| crystal | space group | system | theory | remark | result |
|---|---|---|---|---|---|
| Sr5Bi2O2 | P4/mmm | - | ML-r²SCANh | - | static dielectric constant 19.0 |
| Sc6MgCo2 | Immm | - | ML-r²SCAN, from the Fermi surface | - | mean plasma energy ħω_p 1.46 eV |
| SrZnSiS4 | P31, No. 144 | S monovacancy, growth conditions giving the lowest defect formation energy | ML-r²SCAN+rVV10 with HSE06 band edges | further charges may be stable | formation energy with the Fermi level at midgap 1.76 eV |
| PtV2S7 | C2/m, No. 12 | - | ML-r²SCAN, quasi-harmonic to first order | - | mean linear thermal expansion coefficient at room temperature from r2SCAN 12.8 ppm/K |
| LaSe2 | Pnnm | at 300 K | ML-DFT (r2SCAN) | - | κ_lat without phonon-isotope scattering 2.10 W m⁻¹ K⁻¹ |
| a-Ge29S20Te51 | - | - | ML-hybrid DFT (HSE06) | a learned potential made the glass | predicted electronic gap not counting tail states 1.50 eV |
| La2TcAl4Si2 | P2/c, No. 13 | (011) surface plane | ML-DFT (r2SCAN) | - | surface energy σ 1.20 J/m^2 |
| Zn2Au2O3 | I41/amd, No. 141 | - | ML-DFT (r2SCAN) | - | predicted energy band gap 0.42 eV |
| monolayer WSi2N4 on Au(111) | - | - | ML-r²SCAN+rVV10 | - | unrelaxed work of adhesion 0.49 J/m^2 |
| Sr(IO4)2 | Fddd, No. 70 | - | ML-hybrid DFT (HSE06) | - | electronic dielectric constant 2.85 |
| ZrOs2/germanium(111) Schottky junction | - | - | ML-r²SCAN with HSE06 band edges | this method failed a lab check | barrier height ΦBn 0.46 eV |
| GaAlP2S8 | P222 | - | ML-r²SCAN+rVV10 | without LO-TO splitting | highest Γ-point phonon frequency 603 cm^-1 |
| NaYTeSe | R3m, No. 160 | (10-11) surface plane, from the bulk band edges | ML-DFT (r2SCAN) | - | E_vac − E_VBM 4.92 eV |
| film of germanium selenide (100) (Pnma) on hafnium dodecaboride (111) (Fm-3m) | - | - | ML-r²SCAN+rVV10 | this method failed a lab check | work of interfacial separation 1.59 J/m^2 |
| Zn2Fe3RhO8 | C2/c | neutral O vacancy, O-rich | ML-r²SCAN+U | - | defect formation energy 3.83 eV |
| Ni2Al5S2 | R-3m, No. 166 | - | ML-DFT (r2SCAN) | - | predicted energy band gap 0.00 eV |